SrNi$_{2}$Ge$_{2}$ (P4/nmm, #129) by ML-DFT-r2SCAN => predicted electronic band gap 0.0 eV
ZrReB (P$\bar{6}$2m, #189), (11$\bar{2}$1) facet by ML-DFT-r2SCAN => r2SCAN-calculated adsorption energy E$_{ads}$ for OH -2.2 eV
ordered CuTe$_{0.5}$S$_{1.5}$ (I2$_{1}$3, #199), (100) facet, from the bulk band edges by ML-DFT-HSE06 => IP 5.6 eV
amorphous Al$_{0.45}$Si$_{0.4}$Bi$_{0.15}$O$_{1.7}$ by ML-r²SCAN+rVV10 (remark: a learned potential made the glass) => formation energy -2.8 eV/atom
amorphous La39Si26Al20Ti15 oxide by ML-DFT-r2SCAN (remark: a learned potential made the glass) => formation energy -3.4 eV/atom
BO (R-3m) by ML-DFT-r2SCAN => conduction-band effective mass 0.7 m₀
CoAl on ZnO(000-1) by ML-DFT-r2SCAN => areal energy density of the interface -1.9 J m-2
Nb$_{10}$Si$_{7}$ (P$\bar{3}$1m, #162), (10$\bar{1}$0) facet by ML-DFT-r2SCAN => E$_{vac}$ − E$_{F}$ 4.7 eV
BaSi$_{2}$O$_{5}$ (P$\bar{1}$, #2) by ML-DFT-r2SCAN (remark: without LO-TO splitting) => ω$_{max}$(Γ) 1129 cm⁻¹
Mn$_{6}$MoO$_{8}$ (Fm$\bar{3}$m, #225), neutral missing Mo atom (VMo), μ_Mo at the Mo-rich limit by ML-DFT-r2SCAN => E$_{f}$ 1.1 eV
AlBiO₃ (P1̄), antisite Bi on the Al sublattice by ML-DFT-HSE06 (remark: further charges may be stable) => (-/0) level relative to the valence band maximum 3.2 eV
KNa$_{2}$BTe$_{3}$ (C2/c, #15), Gd substitutional on Na (GdNa), growth conditions giving the lowest defect formation energy by ML-r²SCAN with HSE06 band edges (remark: further charges may be stable) => energy of defect formation with the Fermi level at the gap centre 2.3 eV
Ba2FeSbO6 (P1) by ML-DFT-r2SCAN => ε(0) 22
amorphous S$_{0.51}$As$_{0.27}$Se$_{0.14}$Si$_{0.08}$ by ML-r²SCAN+rVV10 (remark: a learned potential made the glass) => formation energy -0.2 eV/atom
amorphous SiO$_{2}$/HfO$_{2}$ with a mixed-oxide dipole layer (50% Ca, 50% Tl, 3.6×10¹⁴ cations/cm²) by ML-DFT-r2SCAN (remark: a learned potential made the glass; this method failed a lab check; the HfO2 is largely crystalline) => threshold voltage shift ΔV$_{th}$ -1.03 V
AgCrP$_{2}$Se$_{6}$ (C2, #5) by ML-r²SCAN+rVV10 => conduction-band effective mass 2.1 m₀
GaN covered by a-Mg$_{2}$Ta$_{2}$O$_{7}$ by ML-r²SCAN with hybrid band edges (remark: a learned potential made the glass; this method failed a lab check) => conduction band offset E$_{c}$(Mg$_{2}$Ta$_{2}$O$_{7}$) − E$_{c}$(GaN) 1.7 eV
VCl$_{2}$·H$_{2}$O (Pnma, #62), neutral missing O atom (Va$_{\mathrm{O}}$), μ_O at the O-rich limit by ML-r²SCAN+U+rVV10 => E$_{f}$ 4.2 eV
pyrite-type PtAs$_{2}$(110) on a trigonal La$_{2}$O$_{3}$(01$\bar{1}$1) substrate, fit 2 by ML-r²SCAN+rVV10 with HSE06 band edges => valence band offset E$_{v}$(PtAs$_{2}$) − E$_{v}$(La$_{2}$O$_{3}$) 2.1 eV
La$_{18}$Dy$_{12}$Pd$_{5}$Au$_{5}$ (I4/mmm, #139) by ML-DFT-r2SCAN (remark: 4f levels left out) => predicted electronic band gap 0.0 eV
ML GeS/NbSe$_{2}$ interface by ML-r²SCAN+rVV10 => work of separation without relaxation 0.3 J m-2
Al$_{5}$CoGa$_{2}$ (I4/mcm, #140) by ML-DFT-r2SCAN => E$_{f}$ -0.1 eV/atom
NbFeRuPt (Pmmm, #47) by ML-DFT-r2SCAN => electrical resistivity at 300 K 16 micro-ohm cm
Sc$_{4}$SnTe$_{3}$ (I4/mmm, #139) by ML-r²SCAN+rVV10 => E$_{f}$ -1.2 eV/atom